# Predictions of a model fitted to DFT for real and hypothetical materials (not simulated directly)

- tetragonal Bi4Ca2Ga [I4/mmm]: ML-r2SCAN+rVV10 optical absorption per unit volume of a small spherical particle in water between 700 and 1350 nm 2.72 μm²/μm³
- tetragonal ordered InAs0.8P0.2 [P-4m2]: ML-r2SCAN+rVV10 shifted to the HSE06 gap refractive index along the c axis at 589 nm 3.75
- tetragonal AgCPdZn2 [P4/mmm]: ML-r²SCAN interband ε2 at 1.5 eV 14.6
- Rb2Li3H5 [C2/m]: ML-HSE predicted smallest direct band-gap energy Eg,dir 4.57 eV
- Cu3Te2F2 [P21/c]: ML-r²SCAN cV(298 K) 0.338 J/g·K
- rhombohedral CaS10SeSi3Y13 [R-3m]: ML-r²SCAN interband ε2 at 0.75 eV 12.4
- La2NiCoO6 [R-3]: ML-r2SCAN+U predicted derivative of the band gap with respect to ln V 0.31 eV
- Si2Rh5Co [Pbam]: ML-r²SCAN interband ε2 at 1.25 eV 41.5
- tetragonal Gd5Y3 [I4/mcm]: ML-r²SCAN net magnetization 0.015 μ_B/atom
- tetragonal AuGa3Ni4Sr2 [P-4m2]: ML-r²SCAN Poisson ratio (ν) 0.377
- orthorhombic AlFeNiO4 [Imma]: ML-r2SCAN+U phonon free energy Fph(600 K) -13 meV per atom
- orthorhombic AsF10PSb2 [Immm]: ML-r2SCAN+U calculated density 3.71 g/cc
- Nb4Cu2C [Fd-3m]: ML-r²SCAN V/N 14.4 Å3/atom
- BaSrY2S5 [Pbam]: ML-r²SCAN band gap Eg neglecting spin-orbit coupling (r2SCAN) 2.02 eV
- orthorhombic AcCl13Na6SeY2 [Pnma]: ML-r2SCAN+rVV10 K 28 GPa
- orthorhombic AgF2MoO4P [P2_12_12_1]: ML-r2SCAN+U net magnetization 0.001 μ_B/atom